Surrogate-model predictions

{"formula": "Fm-3m Cs2ZrCl6(100) covered by I4/mcm Fe2B(001)", "xc": "surrogate r2SCAN+rVV10", "remark": "this method failed a lab check: work of separation", "work of separation [J m-2]": 0.23}
{"formula": "P63/mmc Co(0001) on F-43m GaSb(111)B", "xc": "surrogate r2SCAN+rVV10", "remark": "this method failed a lab check: work of separation", "work of separation [J m-2]": 2.4}
{"formula": "I4/mmm Ba2ZrS4(001) covered by I-42m Ag2BaGeS4(001)", "xc": "surrogate r2SCAN+rVV10", "work of separation [J m-2]": 0.6}
{"formula": "F-43m CuCl(100) covered by I-42m Cu2HgGeS4(001)", "xc": "surrogate r2SCAN+rVV10", "work of separation [J m-2]": 0.98}
{"formula": "Im-3m Mo(111) on I-42m V3S(110)", "xc": "surrogate r2SCAN+rVV10", "work of separation [J m-2]": 4.02}
{"formula": "I4_1/a SrMoO4(101) covered by R3m InSe(0001)", "xc": "surrogate r2SCAN+rVV10", "work of separation [J m-2]": 0.28}
{"formula": "Pnma IrSi(101) covered by P-31c Ti3O(10-11)", "xc": "surrogate r2SCAN+rVV10", "work of separation [J m-2]": 4.4}
{"formula": "Pm-3m SrMg(111) covered by Fm-3m TaN(100)", "xc": "surrogate r2SCAN+rVV10", "work of separation [J m-2]": 1.82}